F-43m GaP(100) on I41/amd HfSiO4(101) was studied in ML-r2SCAN+rVV10 with HSE06 band edges, where its valence offset (film less substrate) equals 3.30 eV.
A W(Nb) center in monoclinic NbYO4 (P2/c) was studied in ML-DD-RSH-CAM (remark: further charges may be stable), where its transition level above valence band (+1/0) equals 4.21 eV.